These calculated values have been blurred a little, so none is exact.

The approximate r2SCAN highest solute-jump saddle-point energy Esp for Cr migration by the vacancy mechanism in Cu (Fm-3m, fcc, on Cu's site, paired with a vacancy of Cu) is about 1.24 eV.
In the approximate r2SCAN description of C migration by the vacancy mechanism in Ge (Fd-3m, diamond-cubic, on Ge's site, paired with a vacancy of Ge, charge 0) (remark: The final single points moved r2SCAN's barrier by -0.16 eV, so it depends on the k-points, or on which electronic state a run finds; At the lowest form or the saddle a carrier is only weakly bound, and spreads over much of the supercell), the highest solute-jump saddle-point energy Esp is 1.97 eV.
The table lists the approximate r2SCAN highest solute-jump saddle-point energy Esp for the F–vacancy pair moving on the O sublattice in rhombohedral LiO3Ta (+3 charge state) (remark: The guest and the vacancy have formal charges of one sign, so they may repel, and be kept together only by the definition) as about 1.0 eV.
The approximate HSE06 data give the highest solute-jump saddle-point energy Esp for the Zr–vacancy pair moving on the Hf sublattice in polar orthorhombic HfO2 (-4 charge state) (remark: The r2SCAN search in 96 sites also met a path whose top is at only about 2.3 eV) as about 2.05 eV.
In the case of the Mg–vacancy pair moving on the Al sublattice in zinc-blende AlAs (-4 charge state) (remark: The guest and the vacancy have formal charges of one sign, so they may repel, and be kept together only by the definition; In r2SCAN a form with the empty site further from the guest, or the host further rearranged, lies up to 0.3 eV below the lowest compact form; The r2SCAN search in 216 sites also met a path whose top is at only about 1.5 eV), the highest solute-jump saddle-point energy Esp from approximate r2SCAN is about 0.9 eV.
If you need the highest solute-jump saddle-point energy Esp for the As–vacancy pair moving on the Si sublattice in fluorite-type NiSi2, approximate r2SCAN gives about 1.4 eV.
The approximate r2SCAN data give the highest solute-jump saddle-point energy Esp for the C–vacancy pair moving on the O sublattice in monoclinic O2Zr (neutral) as about 2.54 eV.
Going by approximate r2SCAN, the highest solute-jump saddle-point energy Esp for the N–vacancy pair moving on the C sublattice in rock-salt CTa should be about 2.95 eV.
The highest solute-jump saddle-point energy Esp obtained with approximate HSE06 for the Ni–vacancy pair moving on the Zn sublattice in zinc-blende SZn (-2 charge state, unpaired electrons: 2) is about 0.7 eV.
Going by approximate HSE06, the highest solute-jump saddle-point energy Esp for the Se–vacancy pair moving on the P sublattice in zinc-blende GaP (-2 charge state) should be about 2.51 eV.
Going by approximate r2SCAN, the highest solute-jump saddle-point energy Esp for the O–vacancy pair moving on the N sublattice in wurtzite GaN (+2 charge state) (remark: The guest and the vacancy have formal charges of one sign, so they may repel, and be kept together only by the definition) should be about 3.79 eV.
System: the N–vacancy pair moving on the As sublattice in zinc-blende AsGa (-1 charge state) (remark: The lowest form's or the saddle's largest moves, in the smaller cell and then in HSE06, add up to over 0.8 Å, so HSE06's value is less sure); functional: approximate HSE06; highest solute-jump saddle-point energy Esp: about 2.37 eV.
